crystal  theory  remark  Φ_Bn [eV]
TiNi3 on Si(110)  ML-r2SCAN with HSE06 band edges  this method failed a lab check  0.5